Estimated by a model fitted to DFT

crystal	space group	case	method	remark	E(2+/3+) - E_VBM [eV]
alpha-Al2O3	R-3c, No. 167	complex of Zr replacing Al and a Cu interstitial (Zr_Al–Cu_i)	ML-estimated HSE	shallow levels aren't counted	2.16